Machine-learning estimates, not calculations

Q: What does surrogate r2SCAN+rVV10 give for I4/mmm In(101)/P4̄m2 CdZnTe₂(100) [zincblende (110)] (remark: this method failed a lab check: work of separation)?
A: The separation work is 0.48 J m⁻².

Q: What does surrogate r2SCAN+rVV10 give for Fm3̄m Al(110)/Pnma SrCaSn(001) (remark: this method failed a lab check: work of separation)?
A: The separation work is 1.16 J m⁻².

Q: What does surrogate r2SCAN+rVV10 give for I4/mcm Nb₅Si₃(110)/P2₁3 PdGa(110)?
A: The separation work is 3.69 J m⁻².

Task: estimate the surrogate r2SCAN+rVV10 result for I4/mmm MoSi₂(110)/P6̄m2 MoP(101̄0).
Answer: separation work 2.31 J m⁻²